# Neural-network predictions for real and hypothetical materials

Compound & Space group & Functional & Work function [eV] \\
\hline
(010)-oriented orthorhombic Mg3ScZnRh surface & C222 & ML-PBEsol & 3.38 \\